Formula; Symmetry; Case; Method; Remark; Result
Pd; Fm3̄m, No. 225; Te at infinite dilution; ML-r2SCAN; -; ΔH_sol (elemental solute reference) -0.84 eV
film of Ni₃N(0001) on Bi₂MgO₆(110); -; -; ML-r²SCAN+rVV10 with HSE06 band edges; this method failed a lab check; barrier height Φ_Bn -0.91 eV